| formula | functional | remark | result |
|---|---|---|---|
| I-42d AgInSe2(110) on I4/mcm Mo2B(101) | ML-r2SCAN+rVV10 | this method failed a lab check | W_sep 2.43 J/m² |
| film of Er3Si5 on β-Ga2O3(100) | ML-r2SCAN with HSE06 band edges | this method failed a lab check; 4f levels left out | n-SBH 0.01 eV |